Every entry in this file is a machine-learned estimate of what the listed functional would return, not a calculated or measured result. Some random noise has been added.

For a system consisting of amorphous TiO2 on Ge(001) with the O_i defect at the interface (remark: an idealized interface; a learned potential made the glass), the ML-r2SCAN segregation energy is about -0.7 eV.
Question: For the 1NN complex of O occupying one Ge site with a single Ni interstitial in SiGe, ordered as zinc blende (the real alloy is random), what is the pair binding energy (neutral charge states, negative if unbound) in ML-HSE06? Answer: about 1.8 eV.
The entry for the Ag_Sn substitutional defect paired with Si occupying one O site at nearest-neighbour distance in SnO2 (P42/mnm) (remark: all defects neutral) records the ML-HSE06 pair binding energy as about 3.4 eV.
Question: For one Na atom in place of a host Hf atom directly beside a single In atom replacing Hf in Hf0.5Zr0.5O2 in hafnia's polar orthorhombic form, with Hf and Zr in alternate (001) planes, what is the neutral complex binding energy in ML-HSE06? Answer: -0.4 eV.
For a defect pair in diamond with Ni at a site normally held by C next to the Ru_C substitutional defect (remark: all defects neutral), the ML-HSE06 defect-defect binding energy is 0.3 eV.
Within the ML-r2SCAN approximation, the relaxed adhesion energy (work per area to split the interface, minimized over which surface keeps the impurity) for Ir(111) deposited over O at 3/4 monolayer coverage on RuO2(110) (rutile structure) (remark: not checked against measurements) takes the value about 0.3 J/m².
Property: interstitial detachment energy (cost of moving the added interstitial far from the cluster, all species neutral); system: the Ru interstitial added to a vacancy decorated with two C on adjacent substitutional sites in germanium; ML-HSE06 value: 4.40 eV.
Estimated pair dissociation energy (energy needed to split the neutral pair into isolated neutral defects) for CeO2 in which a vacant Ce site has captured the Ni_i defect (ML-HSE06): 4.9 eV.
